Estimates for ideal, clean interfaces

ML-r2SCAN+rVV10 predicts that AlB₂(0001) [P6/mmm] on a WC(10-11) [P-6m2] substrate has a work of separation of 4.33 J/m².
ML-r2SCAN+rVV10 predicts that Ni(111) [Fm-3m] on a Ba₂Nb₅O₉(001) [P4/mmm] substrate has a work of separation of 1.94 J/m².
ML-r2SCAN+rVV10 predicts that Pm-3m TiRu(111) on Fd-3m Bi2Ru2O7(111) has a work of separation of 3.7 J/m².
ML-r2SCAN+rVV10 gives Cu₂SnTe₃(010) [Imm2] on a CuInSe₂(101) [I-42d] substrate (remark: this method failed a lab check: work of separation) a work of separation of 0.34 J/m².